{"formula": "triclinic Si6TcAs2Ir2", "sg": "P1", "xc": "ML-r2SCAN meta-GGA", "formation enthalpy [eV atom⁻¹]": -0.42}
{"formula": "amorphous Cu76Si24 alloy", "xc": "ML-r2SCAN meta-GGA", "remark": "a learned potential made the glass; the modulus is about 15% above a fully relaxed glass's", "Young's modulus (Y) [GPa]": 105}
{"formula": "amorphous Hf82Sc12Al6 oxynitride with 25% N", "xc": "ML-r2SCAN+rVV10", "remark": "a learned potential made the glass", "ΔEf [eV atom⁻¹]": -3.19}
{"formula": "FeNi2Si", "sg": "Pnma", "case": "(011) surface", "xc": "ML-r2SCAN meta-GGA", "work function Φ [eV]": 4.51}
{"formula": "orthorhombic SrPdCd4(001)", "sg": "Pmma", "xc": "ML-r2SCAN meta-GGA", "work function Φ [eV]": 2.98}
{"formula": "monoclinic CsSbCl4", "sg": "P2/c", "xc": "ML-r2SCANh", "ion-clamped dielectric constant": 3.12}
{"formula": "monoclinic Ca2Ti3O8", "sg": "C2/m", "case": "Al(Ti)", "xc": "ML-HSE06 hybrid DFT", "remark": "further charges may be stable", "(0/-) defect level above the top of the valence band [eV]": 0.90}
{"formula": "orthorhombic Bi2MoO7", "sg": "P2_12_12", "xc": "ML-r2SCAN+rVV10", "formation enthalpy [eV atom⁻¹]": -1.54}
{"formula": "hexagonal Hf (10-10) on a monoclinic AlNbO4 (20-1) substrate", "xc": "ML-r2SCAN+rVV10", "remark": "this method failed a lab check", "work of separation W_sep [J m⁻²]": 2.18}
{"formula": "orthorhombic potassium triniobate (KNb3O8)", "sg": "Cmcm", "case": "Cl(O)", "xc": "ML-HSE06 hybrid DFT", "remark": "further charges may be stable", "(+/0) defect level above the top of the valence band [eV]": 3.67}
{"formula": "hexagonal titanium (Ti)", "sg": "P6_3/mmc", "case": "dilute Zr dopant", "xc": "ML-r2SCAN meta-GGA", "heat of solution with respect to the pure elemental solute [eV]": 0.32}
{"formula": "K7Hg4TlTe4", "sg": "P-43m", "xc": "ML-r2SCAN meta-GGA", "predicted E_gap [eV]": 1.46}